Approximate values: calculated results with some random noise added.

With approximate r²SCAN+rVV10, the work of separation for Pd(111) on V-ended V2AlC(0001) (211 MAX structure) (remark: this method failed its lab check) is 5.28 J m-2.
Here the binding energy for Be_Ga^-1 + Mn_Ga^+1 -> (Be_Ga–Mn_Ga)^0 (positive if bound) for Be on Ga's site next to Mn on Ga's site in wurtzite GaN (P63mc) is given by approximate r²SCAN as 0.45 eV.
This section concerns PtSeTe on Mo0.5W0.5S2, whose ΔE_c (PtSeTe relative to Mo0.5W0.5S2) in approximate r²SCAN+rVV10 with HSE06 band edges is 0.28 eV.
Next is Cd substituting for Ga or In at the In0.25Ga0.75N/GaN(0001) interface (2.85 × 10¹⁴ atoms per square centimeter) (remark: a nearly equal site gives another shift), where approximate r²SCAN puts the dopant energy in bulk In0.25Ga0.75N relative to bulk GaN at about -0.31 eV.
In approximate r²SCAN+rVV10 with HSE06 band edges, the Schottky barrier to the valence band associated with a Sn(100) contact to tetragonal GeO2(110) (remark: this method failed a lab check: a barrier's change between two metals on one substrate) is 2.82 eV.
Within the approximate PBE0 approximation, the (+2/+1) CTL above the VBM for a Hf substitutional on Al paired with a vacant O site in rhombohedral perovskite LAO takes the value about 4.2 eV.
Approximate r²SCAN+rVV10 | 1L-MoTe2/1T-TaSe2 | W_ad (unrelaxed) | about 0.58 J m-2
If approximate r²SCAN is used for zirconium in copper at 500 K, the resulting segregation free energy at grain boundaries (ΔF_seg) is -1.18 eV.
[approximate HSE] The metastable (0/-1) CTL above the VBM for Ca on Ga's site next to F on N's site in wurtzite GaN (P63mc) is about 2.74 eV.
For diffusion of Si-site S via Si vacancies in silicon carbide (P63mc, No. 186, 4H, q = +1, unpaired electrons: 1), approximate r²SCAN gives the three-dimensional diffusion barrier (upper limit) as 6.68 eV.
The value we adopt for the approximate r²SCAN+rVV10 with HSE06 band edges Schottky barrier to the conduction band of a NiB(110) contact to KHoS2(10-14) (remark: this method failed a lab check: a barrier's change between two metals on one substrate; 4f levels left out) is about 1.3 eV.
The ΔE_v (K0.5Ag0.5NbO3 relative to LaAl0.75In0.25O3) that approximate dielectric-dependent hybrid with spin–orbit coupling assigns to the Ag0.5K0.5NbO3/LaIn0.25Al0.75O3 heterojunction on K0.5Ag0.5NbO3(001) is 0.5 eV.
In the approximate r²SCAN+rVV10 with HSE06 band edges description of WSSe on ZrS2 (remark: this method failed a lab check: barrier for holes), the ΔE_v (ZrS2 relative to WSSe) is about -1.78 eV.
